# Output of a DFT surrogate (not first-principles results)

## La2S3(10-1) surface [C2/c, No. 15], from the bulk band edges
ML-hybrid DFT (HSE06) results
ionisation energy: 5.75 eV